This document contains no calculations or measurements, only machine-learned estimates of what each named method would give. Some random noise has been added.

Entry for a film of Nb(110) on BaO-ended cubic perovskite-type BaTiO3(001) with 13.7 O atoms per square nanometre at the interface (remark: not checked against measurements): surrogate r2SCAN relaxed work of adhesion = about 0.8 J/m².
Next is As occupying one Si site next to Au occupying one Si site in Si3N4, where surrogate HSE06 puts the defect-pair binding energy (all species neutral, positive for attraction) at about 4.0 eV.
For the total cluster binding energy of the vacancy-centred CBeV cluster in germanium (remark: all defects neutral), surrogate HSE06 yields 0.3 eV.
The entry for an interstitial W atom at the junction of amorphous ScTaO4 and Si(001) (remark: an idealized interface; a learned potential made the glass) records the surrogate r2SCAN solute segregation energy (energy with the dopant at its preferred interface site less that with it in the semiconductor) as about 0.4 eV.
Turning to the Nb_In substitutional defect and an interstitial Cl atom side by side in bixbyite In2O3, the surrogate HSE06 pairing energy (isolated neutral defects minus neutral pair, positive if bound) amounts to about 3.5 eV.
Turning to the 1NN complex of a single Mo vacancy with one Bi atom in place of a host Mo atom in MoS2 (P63/mmc) (remark: all defects neutral), the surrogate HSE06 pairwise binding energy amounts to 0.95 eV.
The entry for a defect pair in orthorhombic Si2N2O with the Al_i defect next to As substituting for O records the surrogate HSE06 defect binding energy (pair and separate parts all uncharged, positive means bound) as 5.0 eV.
